Estimated by a model fitted to DFT

Crystal  Symmetry  Case  Theory  Remark  Result
alpha-quartz SiO2  -  complex of fluorine in place of one oxygen atom and substitutional iron on the silicon sublattice  ML-estimated HSE06  shallow levels aren't counted  transition level above valence band (+1/0) 0.8 eV
β-Ga2O3  -  Nb substituting for Ga directly beside O at an interstitial site  surrogate HSE06  shallow levels aren't counted  ε(0/-1) referenced to the valence band edge 3.65 eV
HfZrO4  Pc  phosphorus at a zirconium site paired with tantalum substituting for hafnium, an ordered alloy  surrogate HSE06  shallow levels aren't counted  transition level above valence band (+2/0) 4.22 eV
zircon-type ZrSiO4  -  vacancy of Zr next to a vacancy of Zr  estimated HSE06  -  pair binding energy at total charge -8 -2.66 eV
4H-SiC  P63mc  Al on the C site next to an extra, interstitial F atom  ML-HSE06  -  binding energy when E_F lies at the conduction band's bottom 0.05 eV
diamond cubic Si  Fd-3m  complex of selenium at a silicon site and a manganese atom at an interstitial site  surrogate HSE06  -  binding energy evaluated at mid-gap 0.81 eV
HfSiO4  I41/amd  Be substituting for Hf paired with a Si vacancy  ML-HSE06  -  fixed-charge binding energy (q = -6) -1.86 eV
wurtzite AlN  P63mc  complex of Hf replacing an Al atom and W on the Al site  ML-estimated HSE06  -  binding energy (positive if they attract) (Hf_Al(+1) + W_Al(+2) → Hf_Al–W_Al(+3)) -0.92 eV
ceria (CeO2)  -  nearest-neighbour configuration of Hf occupying one Ce site and the Fe-on-Ce substitution  ML-predicted HSE06  -  pair binding energy at total charge 0 0.25 eV
zinc-blende GaAs  F-43m  single Si atom replacing Ga directly beside one Te atom in place of a host As atom  surrogate HSE06  -  binding energy (positive if they attract) (Si_Ga(+1) + Te_As(+1) → Si_Ga–Te_As(+2)) -0.51 eV
wurtzite GaN  P63mc  S on N's site next to a vacancy of Ga  ML-estimated HSE06  -  neutral complex dissociation energy 4.02 eV
rutile SnO2  -  single Sb atom replacing Sn in the first coordination shell of one Na atom in place of a host Sn atom  ML-HSE06  shallow levels aren't counted  location of ε(+2/+1) above the valence band edge 0.1 eV
InGaZnO4  P2/m  complex of one Al atom in place of a host In atom and the Sr-on-Ga substitution at nearest-neighbour separation, an ordered alloy  ML-estimated HSE06  -  binding energy (positive if they attract) (Al_In(0) + Sr_Ga(0) → Al_In–Sr_Ga(0)) 0.49 eV
diamond-cubic Ge  Fd-3m  1NN complex of Ti on the Ge sublattice with substitutional As on the Ge site  surrogate HSE06  -  energy released by the reaction As_Ge(+1) + Ti_Ge(0) → As_Ge–Ti_Ge(+1) 0.22 eV
h-BN  P63/mmc  C_B-Mo_B complex  estimated HSE06  shallow levels aren't counted  ε(-1/-2) − E_V 5.26 eV
monoclinic ZrO2  -  In_Zr-Sb_Zr pair  estimated HSE06  -  binding energy of the pair in charge state +2 0.02 eV
YOF  R-3m  interstitially diffusing Re in charge state +3, rhombohedral  ML-r2SCAN  -  migration enthalpy 2.25 eV
monoclinic HfO2  P21/c  Te_O-N_i pair  ML-predicted HSE06  -  energy lowering upon pairing, Te_O(+6) + N_i(+2) → Te_O–N_i(+8) -1.69 eV
Al2O3  -  Y_i(+1), θ-phase  ML-predicted HSE06  -  activation energy for migration 1.2 eV
wurtzite ZnO  P63mc  Fe on the Zn sublattice and interstitial Cr on neighbouring sites  ML-estimated HSE06  shallow levels aren't counted  energy of the +4/+3 transition above the valence band top 0.06 eV
diamond  -  S_C-F_i complex  estimated HSE06  -  energy released by the reaction S_C(+2) + F_i(-1) → S_C–F_i(+1) 2.75 eV
InP  -  Au interstitial carrying total charge -1, zinc-blende  ML-r2SCAN  -  migration barrier 0.71 eV
zinc-blende GaSb  -  Zn on the Ga site paired with a Co atom at an interstitial site  estimated HSE06  -  pair binding energy at total charge 0 0.36 eV
rhombohedral LaAlO3  -  nearest-neighbour pair of Si occupying one La site and the Be-on-Al substitution  ML-estimated HSE06  shallow levels aren't counted  0/-2 level below the conduction band minimum 0.58 eV
cubic BAs  F-43m  Hf_B substitution paired with a Sb_B substitution  ML-HSE06  -  binding energy (positive if they attract) (between neutral defects) 0.13 eV
orthorhombic Si2N2O  -  Ti_int with charge +1  ML-estimated r2SCAN  -  migration barrier 0.75 eV
quartz-type GeO2  -  Sr_Ge-Cu_i complex  ML-estimated HSE06  -  complex binding energy with E_F at mid-gap 2.2 eV
rock-salt TiN  -  Si substituting N and migrating via a N vacancy  estimated r2SCAN  -  hopping barrier for long-range diffusion 4.03 eV
zinc-blende GaP  -  interstitial Co next to interstitial O  ML-HSE06  shallow levels aren't counted  energy of the +1/0 transition above the valence band top 1.84 eV
In2O3  Ia-3  Ti interstitial in charge state +2, bixbyite  estimated HSE06  -  long-range migration barrier 1.45 eV
rutile TiO2  -  C_Ti-H_i pair  surrogate HSE06  -  binding energy with the Fermi level at mid-gap 0.82 eV
sphalerite (ZnS)  -  O atom occupying a S site beside substitutional Mg on the Zn sublattice  ML-HSE06  -  binding energy (positive if they attract) (Fermi level at the valence band's top) 0.43 eV